Output of a DFT surrogate (not first-principles results)

Q: What does ML-r²SCAN with HSE06 band edges give for a V_{Ta} center in Ta₃CdCu₉Se₆S₈ in P3, No. 143 (remark: further charges may be stable)?
A: The (0/1+) level relative to the valence band maximum is 0.39 eV.

Task: estimate the ML-DD-RSH-CAM result for a Ce_{In} center in calcium ferrite-type SrIn₂O₄ (remark: further charges may be stable).
Answer: (0/1+) level relative to the valence band maximum 3.06 eV